According to ML-r2SCAN+U, triclinic AgCu4Ta3O12 (P-1) (remark: without LO-TO splitting) has a top optical phonon of 842 cm⁻¹.
At the ML-DFT (r2SCAN) level, monoclinic AuBeScO4 (C2/c) (remark: without LO-TO splitting) shows a top optical phonon of 795 cm⁻¹.
At the ML-DFT (r2SCAN) level, cubic YNi3Rh4O12 (Im-3) (remark: without LO-TO splitting) shows a top optical phonon of 634 cm⁻¹.
According to ML-DFT (r2SCAN), monoclinic Zn2Ca(PO4)2 (C2/m) (remark: without LO-TO splitting) has a top optical phonon of 1150 cm⁻¹.
According to ML-r2SCAN+D4, tetragonal LaPbO2Br (I4mm) (remark: without LO-TO splitting) has a top optical phonon of 459 cm⁻¹.
At the ML-DFT (r2SCAN) level, triclinic Na3Li4CrAg2F17 (P-1) (remark: without LO-TO splitting) shows a top optical phonon of 627 cm⁻¹.
At the ML-DFT (r2SCAN) level, tetragonal LiV3Co4Sb4 (I-42m) (remark: without LO-TO splitting) shows a top optical phonon of 346 cm⁻¹.
At the ML-DFT (r2SCAN) level, CaZnF4 (R3m) (remark: without LO-TO splitting) shows a top optical phonon of 489 cm⁻¹.
At the ML-DFT (r2SCAN) level, trigonal Ba3ScNb2O9 (P-3m1) (remark: without LO-TO splitting) shows a top optical phonon of 750 cm⁻¹.
At the ML-DFT (r2SCAN) level, RaVO3Cl (Pnma) (remark: without LO-TO splitting) shows a top optical phonon of 967 cm⁻¹.
At the ML-DFT (r2SCAN) level, trigonal CaPdF6 (P-31c) (remark: without LO-TO splitting) shows a top optical phonon of 630 cm⁻¹.
According to ML-DFT (r2SCAN), Ca2FeNbO6 (P21/c) (remark: without LO-TO splitting) has a top optical phonon of 790 cm⁻¹.
According to ML-DFT (r2SCAN), Ba3CaRu2O9 (P63/mmc) (remark: without LO-TO splitting) has a top optical phonon of 784 cm⁻¹.
According to ML-DFT (r2SCAN), orthorhombic NaSr4SiS4 (Ccce) (remark: without LO-TO splitting) has a top optical phonon of 374 cm⁻¹.
According to ML-r2SCAN+U, Ba3HfMn4P4O20 (C2/m) (remark: without LO-TO splitting) has a top optical phonon of 1118 cm⁻¹.
At the ML-DFT (r2SCAN) level, MoZn2B4 (Immm) (remark: without LO-TO splitting) shows a top optical phonon of 913 cm⁻¹.
According to ML-r2SCAN+rVV10, monoclinic Pm2O3 (C2/m) (remark: without LO-TO splitting) has a top optical phonon of 573 cm⁻¹.
According to ML-DFT (r2SCAN), orthorhombic Li2WO4·H2O (Ama2) (remark: without LO-TO splitting) has a top optical phonon of 3505 cm⁻¹.
According to ML-DFT (r2SCAN), trigonal BaTaNbO6 (P3) (remark: without LO-TO splitting) has a top optical phonon of 789 cm⁻¹.
According to ML-PBEsol+U, InTaO4 (Pbcn) (remark: without LO-TO splitting) has a top optical phonon of 834 cm⁻¹.
According to ML-PBEsol+U, Eu2AlN2Br (R-3m) (remark: without LO-TO splitting) has a top optical phonon of 780 cm⁻¹.
According to ML-r2SCAN+rVV10, triclinic C12H12CdAt2N2O2 (P-1) (remark: without LO-TO splitting) has a top optical phonon of 3290 cm⁻¹.
At the ML-DFT (r2SCAN) level, ZnAl3SiAs5 (R3m) (remark: without LO-TO splitting) shows a top optical phonon of 427 cm⁻¹.
According to ML-r2SCANh, monoclinic BaSeO3 (P21/m) (remark: without LO-TO splitting) has a top optical phonon of 817 cm⁻¹.
According to ML-DFT (r2SCAN), PbZrO3 (Pbam) (remark: without LO-TO splitting) has a top optical phonon of 780 cm⁻¹.
According to ML-r2SCAN+U, trigonal ZnGeVBr6 (P-31c) (remark: without LO-TO splitting) has a top optical phonon of 233 cm⁻¹.
According to ML-r2SCAN+U, K2Fe(SO4)2·2H2O (P-1) (remark: without LO-TO splitting) has a top optical phonon of 3551 cm⁻¹.
According to ML-r2SCAN+U, Mg2Fe2SeO7 (P3m1) (remark: without LO-TO splitting) has a top optical phonon of 795 cm⁻¹.
According to ML-r2SCAN+rVV10, rhombohedral RbK2Ag3As2 (R-3m) (remark: without LO-TO splitting) has a top optical phonon of 231 cm⁻¹.
According to ML-r2SCAN+rVV10, orthorhombic ordered Mg0.25Zn0.375Cd0.375Te (Cmm2) (remark: without LO-TO splitting) has a top optical phonon of 270 cm⁻¹.
At the ML-DFT (r2SCAN) level, cubic Zr11Sc5Sb7Pd35 (F-43m) (remark: without LO-TO splitting) shows a top optical phonon of 252 cm⁻¹.
At the ML-DFT (r2SCAN) level, monoclinic AgAuTeS3 (P21/m) (remark: without LO-TO splitting) shows a top optical phonon of 352 cm⁻¹.